# Learned estimates of DFT results for possibly hypothetical materials (not first-principles results)

| Crystal | Symmetry | Theory | Result |
|---|---|---|---|
| Ba3NiV2O9 | P63/mmc | ML-HSE06 | estimated minimum direct energy gap 3.8 eV |
| Na2MnO2 | P-4, No. 81 | ML-r2SCAN+U | θ_CW -374 K |